Machine-learning estimates, not calculations

{"formula": "BaNbO3 (100) (Pm-3m)/La4Ti3O12 (0001) (R-3)", "xc": "ML-estimated r²SCAN+rVV10", "remark": "this method failed a lab check: work of separation", "W_sep [J/m²]": 1.6}
{"formula": "I4/mcm Fe2B(001) on P63/mmc Ti3SiC2(0001)", "xc": "ML-estimated r²SCAN+rVV10", "W_sep [J/m²]": 5}
{"formula": "Ti3Al (10-10) (P6_3/mmc)/CsHgF3 (100) (Pm-3m)", "xc": "ML-estimated r²SCAN+rVV10", "remark": "this method failed a lab check: work of separation", "W_sep [J/m²]": 4.8}
{"formula": "KLaO2 (10-14) (R-3m)/GaSb (110) (F-43m)", "xc": "ML-estimated r²SCAN+rVV10", "W_sep [J/m²]": 0.4}
{"formula": "Ta (110) (Im-3m)/BaSrTi2O6 (100) (I4mm) [perovskite (110)]", "xc": "ML-estimated r²SCAN+rVV10", "remark": "this method failed a lab check: work of separation", "W_sep [J/m²]": 2.2}
{"formula": "Pm-3m PrMg(100) on R3m NiS(02-21)", "xc": "ML-estimated r²SCAN+rVV10", "W_sep [J/m²]": 3.2}
{"formula": "PtTe (0001) (R-3m)/BeP2 (110) (C2/c)", "xc": "ML-estimated r²SCAN+rVV10", "remark": "this method failed a lab check: work of separation", "W_sep [J/m²]": 0.3}
{"formula": "Sr2Nb2O7 (010) (Cmc2_1)/SmSI (0001) (R-3m)", "xc": "ML-estimated r²SCAN+rVV10", "W_sep [J/m²]": 0.3}
{"formula": "P42/mnm MoO2(101) on Pm-3m CuAu3(111)", "xc": "ML-estimated r²SCAN+rVV10", "W_sep [J/m²]": 1.9}
{"formula": "C2/m TiO(201) on Im-3m W(110)", "xc": "ML-estimated r²SCAN+rVV10", "W_sep [J/m²]": 3.5}
{"formula": "P6/mmm SrAg5(10-10) on Pm-3m MgPd(100)", "xc": "ML-estimated r²SCAN+rVV10", "W_sep [J/m²]": 2.4}
{"formula": "PrB6 (111) (Pm-3m)/MoN (11-20) (P6_3mc)", "xc": "ML-estimated r²SCAN+rVV10", "W_sep [J/m²]": 2.8}
{"formula": "Nb6C5 (110) (C2/m)/Ir4Si5 (100) (P2_1/m)", "xc": "ML-estimated r²SCAN+rVV10", "W_sep [J/m²]": 3.2}
{"formula": "YGe (010) (Cmcm)/NiS (11-20) (R3m)", "xc": "ML-estimated r²SCAN+rVV10", "W_sep [J/m²]": 2.2}
{"formula": "MoGe2 (001) (Pnma)/MoTe2 (001) (P2_1/m)", "xc": "ML-estimated r²SCAN+rVV10", "W_sep [J/m²]": 1.4}
{"formula": "Pb (100) (Fm-3m)/NbIr3 (100) (Pm-3m)", "xc": "ML-estimated r²SCAN+rVV10", "W_sep [J/m²]": 3.1}